Surrogate-model predictions for real and hypothetical materials (not calculations):

At the ML-r2SCAN+rVV10 level, tetragonal La₂SnAs₄ (space group P4̄m2) shows a Drude plasma energy ħΩ_p of 4.18 eV.

According to ML-r²SCAN, tetragonal Y₆Zr₁₂Ga₂CuP₃ (space group I4̄m2) has a Drude plasma energy ħΩ_p of 1.89 eV.

According to ML-r²SCAN, tetragonal Y₅Ga₃O (space group I4/mcm) has a Drude plasma energy ħΩ_p of 1.27 eV.

According to ML-r²SCAN, orthorhombic La₂Au₅Zn₅ (space group Pmmm) has a Drude plasma energy ħΩ_p of 4.93 eV.

At the ML-r²SCAN level, rhombohedral Y₉In₉CuRh₆Au₂ (space group R3̄) shows a Drude plasma energy ħΩ_p of 2.81 eV.

At the ML-r²SCAN level, tetragonal La₄Mo₃P₁₀ (space group I4/mmm) shows a Drude plasma energy ħΩ_p of 3.23 eV.

At the ML-r²SCAN level, orthorhombic Co₂Sn (space group Cmcm) shows a Drude plasma energy ħΩ_p of 4.35 eV.

According to ML-r2SCAN+rVV10, from the Fermi surface, tetragonal BaCo₂C₂ (space group I4/mcm) has an average unscreened plasma frequency of 2.79 eV.